LaAl [Pm-3m] | ML-revTPSS | energy of formation -0.34 eV/atom
Rh2IrO5 [C2/m, no. 12] | ML-r²SCAN | energy of formation -0.81 eV/atom